Formula, Symmetry, Method, Estimated band-gap energy [eV]
PbC₁₀N₂H₈I₂, No. 12, ML-HSE06, 2.54
Al₂As₄GeZn, No. 121, ML-HSE06, 1.58
O₂₄P₅Rh₆V, No. 5, ML-HSE06, 2.60
Cu₂Se₃Zr, No. 31, ML-HSE06, 1.08
BH₁₂NO₄V₁₁, No. 2, ML-HSE06, 0.61
CsThS2F, P21/m, ML-HSE06, 4.00
MnO₁₂W₆, No. 148, ML-DD-r²SCANH with spin-orbit coupling, 1.83
HfTaAs2PO12, Pbcm, ML-HSE06, 5.13
Mo₆Pd₃₃Zr, No. 51, ML-HSE06, 0.00
CrP2Se6, P312, ML-HSE06, 0.00
Cs2LiYBr6, P21/c, ML-HSE06, 5.51
CeF₇Na₃, No. 38, ML-HSE06, 4.74